Estimates from a network trained on simulations.

ML-r²SCAN predicts that Rh₂VCa (P4/mmm) has a bulk elastic modulus of 116 GPa.

ML-r²SCAN predicts that HgCu₂SiTe₃Se (Cm) has an electronic part of the relative permittivity at the r²SCAN level of 13.2.

ML-r²SCAN+rVV10 gives C₁₂H₁₈Cl₂N₂O₂ (P1̄) an electron band mass of 5.2 m_e.

ML-r²SCAN predicts that Na2ZnTiS4 (I-4) has an E_form of -1.30 eV atom⁻¹.

ML-HSE06 predicts that AlAg₂F₅ (Immm) has a predicted band gap of 3.54 eV.

ML-GW (G₀W₀@r²SCAN) predicts that CoCl₃ (cobalt trichloride) (C2/c) has a predicted band gap of 1.86 eV.

an ML model of the study of a defect (r²SCAN, against HSE06's band edges) predicts that a N-on-O substitution in Nb₃Sc₁₁O₂₄ (P1) (remark: further charges may be stable) has a ΔHf of the defect at EF = E_VBM + Eg/2 in its most favorable growth limit of 1.77 eV.

ML-r²SCAN+rVV10 with HSE06 band edges predicts that ML WSSe (S side down) on a Rh(111) electrode (remark: this method failed a lab check) has an n-SBH of 0.80 eV.

ML-r²SCAN+rVV10 with HSE06 band edges predicts that a Sb(0001)/SnO₂(100) stack has an n-SBH of -0.59 eV.

ML-r²SCAN predicts that Zr3Au on GaSb(001) has an interface energy per unit area of -0.11 J/m2.

ML-HSE06 gives Rh₂MgNa (Fm3̄m) a predicted band gap of 0.00 eV.

ML-r²SCAN+rVV10 gives a Ni₃B(001) [Pnma]/RbTmS₂(0001) [R3̄m] junction (remark: this method failed a lab check) a work of separation W_sep of 0.44 J/m2.

ML-r²SCAN gives B2CN (P-4m2) a bulk elastic modulus of 326 GPa.

ML-r²SCAN+D4 predicts that Ru₂CuTe₆ (P3̄1m) has an elastic shear modulus of 34.5 GPa.

ML-r²SCAN gives a-Fe₅₇B₃₂Sc₁₁ (remark: a learned potential made the glass) a formation energy E_f of -0.09 eV atom⁻¹.

ML-r²SCAN predicts that the Zn₃MgS₄ (001) surface (I4̄2m) (from the bulk band edges) has an E_vac − E_VBM of 6.12 eV.

ML-r²SCAN gives the Pd₂La₃ (112̄0) surface (R3̄) a WF of 2.76 eV.

ML-r²SCAN+U predicts that Ta₄CaS₆ (P1̄) has a predicted band gap of 0.00 eV.

ML-HSE06 gives La on Ba's site in BaGe2O5 (Cmce) (remark: further charges may be stable) a (0/+1) level relative to the valence band maximum of 3.95 eV.

ML-r²SCAN gives Bi₅AgAs₄S₁₈ (Cm) an E_form of -0.21 eV atom⁻¹.

ML-r²SCAN+rVV10 with HSE06 band edges gives Fe(110) on SiC(10−10) (4H structure) an n-SBH of 1.52 eV.

ML-r²SCAN+rVV10 with HSE06 band edges gives Pnnm PtGe2(110) on R3c BiFeO3(11-20) (remark: this method failed a lab check) an n-SBH of 1.00 eV.

ML-r²SCAN predicts that BeSb (Pbca) has an average LTC at 300 K excluding isotope scattering, from r2SCAN Boltzmann transport calculations of 15.1 W m⁻¹ K⁻¹.

ML-r²SCAN predicts that Mo3Ti on amorphous HfO2 (remark: a learned potential made the glass) has a work per unit area to separate the interface without relaxation of 3.06 J/m2.